tantalum orthoborate (No. 8) / ML-r²SCAN / isotopically pure average lattice thermal conductivity at 300 K (r2SCAN, BTE) 18.1 W m⁻¹ K⁻¹
LiBaSb (P63/mmc) / ML-r²SCAN+rVV10 / isotopically pure average lattice thermal conductivity at 300 K (r2SCAN, BTE) 3.7 W m⁻¹ K⁻¹
Be12Zn2Si4SnN16 (No. 14) / ML-r²SCAN / isotopically pure average lattice thermal conductivity at 300 K (r2SCAN, BTE) 15.3 W m⁻¹ K⁻¹
Sr3Pr2(PO4)4 (P21/c), at 300 K / ML-r²SCAN / lattice thermal conductivity without isotope scattering 1.29 W m⁻¹ K⁻¹
Sr6Cu3Br2Cl4O6 (No. 139), temperature: 300 K / ML-r²SCAN / lattice thermal conductivity without isotope scattering 2.52 W m⁻¹ K⁻¹
francium rubidium iodide FrRb3I4 (No. 65), temperature: 300 / ML-r²SCAN+rVV10 / isotopically pure average lattice thermal conductivity at 300 K (r2SCAN, BTE) 0.63 W m⁻¹ K⁻¹
rubidium cadmium neptunium oxide Rb3CdNp2O9 (No. 156), temperature: 300 K / ML-r²SCAN+U / lattice thermal conductivity without isotope scattering 2.42 W m⁻¹ K⁻¹
AlTl2Zn6Co3O12 (No. 164), temperature: 300 / ML-r²SCAN / isotopically pure average lattice thermal conductivity at 300 K (r2SCAN, BTE) 4.0 W m⁻¹ K⁻¹
strontium gallium sulfide Sr8Ga16S31 (No. 1), temperature: 300 / ML-r²SCAN+rVV10 / isotopically pure average lattice thermal conductivity at 300 K (r2SCAN, BTE) 0.88 W m⁻¹ K⁻¹
K2Pb6W2C3O19 (C2), at 300 K / ML-r²SCAN / lattice thermal conductivity without isotope scattering 0.62 W m⁻¹ K⁻¹
CoTa2O3(PO4)2 (No. 15), temperature: 300 K / ML-r²SCAN / lattice thermal conductivity without isotope scattering 3.3 W m⁻¹ K⁻¹
aluminum sulfide Al4S3 (No. 58), temperature: 300 / ML-r²SCAN / isotopically pure average lattice thermal conductivity at 300 K (r2SCAN, BTE) 3.24 W m⁻¹ K⁻¹
Mg3Cd6TeS8 (No. 31) / ML-r²SCAN / isotopically pure average lattice thermal conductivity at 300 K (r2SCAN, BTE) 4.4 W m⁻¹ K⁻¹
strontium indium phosphide Sr3In2P4 (No. 15) / ML-r²SCAN+rVV10 / isotopically pure average lattice thermal conductivity at 300 K (r2SCAN, BTE) 1.88 W m⁻¹ K⁻¹
calcium hafnium tungsten oxide CaHfWO6 (No. 163), temperature: 300 K / ML-r²SCAN / lattice thermal conductivity without isotope scattering 4.3 W m⁻¹ K⁻¹
barium niobium manganese oxide BaNb2Mn2O8 (No. 142), temperature: 300 K / ML-r²SCAN+U / lattice thermal conductivity without isotope scattering 1.54 W m⁻¹ K⁻¹
gallium titanium oxide Ga2TiO5 (No. 62) / ML-r²SCAN / isotopically pure average lattice thermal conductivity at 300 K (r2SCAN, BTE) 5.2 W m⁻¹ K⁻¹
TiV2Fe2SbO12 (No. 146), temperature: 300 K / ML-r²SCAN / lattice thermal conductivity without isotope scattering 5.5 W m⁻¹ K⁻¹
cesium magnesium arsenide CsMg4As3 (No. 123), temperature: 300 K / ML-r²SCAN+rVV10 / lattice thermal conductivity without isotope scattering 2.85 W m⁻¹ K⁻¹
cesium uranium sulfide Cs3US4 (No. 65) / ML-r²SCAN / isotopically pure average lattice thermal conductivity at 300 K (r2SCAN, BTE) 0.99 W m⁻¹ K⁻¹
LaCo2IO6 (No. 15), temperature: 300 K / ML-r²SCAN / lattice thermal conductivity without isotope scattering 2.97 W m⁻¹ K⁻¹
CZGeS (No. 111) / ML-r²SCAN+rVV10 / isotopically pure average lattice thermal conductivity at 300 K (r2SCAN, BTE) 10.1 W m⁻¹ K⁻¹
Ag2CdSnTe4 (I-4) / ML-r²SCAN / isotopically pure average lattice thermal conductivity at 300 K (r2SCAN, BTE) 1.21 W m⁻¹ K⁻¹
InSi2Sb (No. 7) / ML-r²SCAN / isotopically pure average lattice thermal conductivity at 300 K (r2SCAN, BTE) 17.8 W m⁻¹ K⁻¹
AlSnAsO4 (No. 160), temperature: 300 K / ML-r²SCAN / lattice thermal conductivity without isotope scattering 8.7 W m⁻¹ K⁻¹
sodium lithium osmium oxide Na2Li2OsO6 (No. 162), temperature: 300 K / ML-r²SCAN / lattice thermal conductivity without isotope scattering 3.08 W m⁻¹ K⁻¹
sodium scandium bromide Na3ScBr6 (No. 163), temperature: 300 K / ML-r²SCAN+rVV10 / lattice thermal conductivity without isotope scattering 0.56 W m⁻¹ K⁻¹
SmCu(SeO3)2N (No. 6), temperature: 300 K / ML-r²SCAN+U / lattice thermal conductivity without isotope scattering 1.65 W m⁻¹ K⁻¹
cesium actinium telluride CsAcTe2 (No. 44) / ML-r²SCAN / isotopically pure average lattice thermal conductivity at 300 K (r2SCAN, BTE) 1.37 W m⁻¹ K⁻¹
Eu3P2Se8 (No. 167), temperature: 300 K / ML-r²SCAN+rVV10 / lattice thermal conductivity without isotope scattering 0.43 W m⁻¹ K⁻¹
yttrium gallium oxide Y3GaO6 (No. 36), temperature: 300 K / ML-r²SCAN / lattice thermal conductivity without isotope scattering 5.7 W m⁻¹ K⁻¹
Sr3GeCl2 (No. 12), temperature: 300 / ML-r²SCAN / isotopically pure average lattice thermal conductivity at 300 K (r2SCAN, BTE) 0.88 W m⁻¹ K⁻¹